# Machine-learning estimates

Calculations on monolayer α-In2Se3 (tetrahedral In down) on Pb(100) with ML-r²SCAN+rVV10 yield an unrelaxed W_sep of 0.28 J m⁻².
Calculations on amorphous Sb8Si15Ge6Se71 with ML-r²SCAN with HSE06's shift (remark: a learned potential made the glass; this method failed a lab check) yield a predicted Tauc gap of 1.76 eV.